# Approximate values from a learned model

Calculations on strontium metaphosphate (SrP₂O₆) in C2/c, monoclinic with ML-r2SCAN (remark: without LO-TO splitting) yield a highest optical phonon frequency at Γ of 1311 cm⁻¹. With ML-r2SCAN, we obtain for Cs₂Cu₃GaS₄ in Ibam, orthorhombic (remark: without LO-TO splitting) a highest optical phonon frequency at Γ of 365 cm⁻¹. With ML-r2SCAN, we obtain for La₃Y₃TiRuO₁₃ in C2/c, monoclinic (remark: without LO-TO splitting) a highest optical phonon frequency at Γ of 720 cm⁻¹. With ML-r2SCAN+U, we obtain for Ca₃ZnCoO₆ in P2₁/c, monoclinic (remark: without LO-TO splitting) a highest optical phonon frequency at Γ of 634 cm⁻¹.